Estimates, from a fitted model

# ML-estimated band gap [eV]; ML-estimated atomic volume [Å³]; ML-estimated Debye temperature [K]; ML-estimated melting point [K]; ML-estimated volume modulus [GPa]
Li3Sb0.9Te0.1 | 1.64, 18.7, 356, 1278, 27.8
Cs2TlInBr6 | 2.62, 38, 129, 776, 17.2
FeTeS4 | 1.25, 22, 256, 820, 28.5
H2PbSi0.61C3.39O4N4 | 4.03, 12.2, 280, 672, 28.1
Ga0.4In0.6P | 1.84, 23, 343, 1320, 76
KYSiS4 | 3.63, 25, 261, 1323, 28.2
Sb1.9Bi0.1S3 | 1.58, 24, 211, 832, 29.1
Zr5LiV3O18 | 3.28, 12.0, 486, 1767, 133
AlY3Te7Fe | 0.56, 29, 203, 1352, 42.6
SnH5CI2.57Br0.43N2 | 1.67, 20, 146, 533, 10.0
In11.9Bi14.1S38 | 1.39, 24, 212, 1100, 43.8
B3DyGdO12Tm3 | 6.07, 11.9, 455, 2034, 161
Cs4BiSb3Te7 | 0.33, 41, 126, 892, 18.5
Cs2NaGd0.92Y0.08I6 | 3.38, 45, 114, 912, 13.5
Ca2Hf2Cd4SeN6 | 1.77, 15.3, 344, 1679, 119
EuHgSiO4 | 2.87, 14.3, 301, 1441, 96
GePdSe2Br10 | 1.93, 32, 119, 423, 10.5
Cs3.84K0.16HgSe4HO0.5 | 1.75, 35, 116, 743, 15.3
Nd2Os2O7 | 0.15, 12.6, 425, 1971, 181
Na2Hg3(HfS4)2 | 2.39, 23, 170, 1071, 37.4
CsCrSe3S8 | 1.46, 26, 172, 652, 13.8
In1.99Ga0.01S3 | 2.13, 23, 246, 1281, 58
AgAlTe0.99Se0.01S | 2.61, 25, 213, 1158, 55
Hg3Te2Cl1.2F0.8 (I213) | 2.49, 27, 116, 708, 29.0
Li3Sr0.6Ba0.4MnN3 | 1.17, 12.1, 475, 1315, 73
RbRhO2 | 1.78, 14.8, 343, 1503, 98
I2O3 (P21/c) | 2.31, 18.3, 202, 603, 28.3
RbCoBr3 | 2.90, 30, 141, 777, 16.8
Zn0.7Cd2.3P2 (P4_2/nmc) | 0.83, 22, 241, 1118, 66
Y2SeBr2O11 | 4.59, 14.8, 316, 942, 55
CsMn4AgSe12I6 | 1.58, 32, 139, 789, 17.8
EuIn2Si0.5Ge3.5Ir4 | 0.25, 18.6, 269, 1609, 146